{"compound": "orthorhombic Mg₆Cu₅Bi", "space_group": "Cmmm", "method": "ML-r2SCAN", "interconnect figure of merit ρλ [×10⁻¹⁶ Ω m²]": 14.6}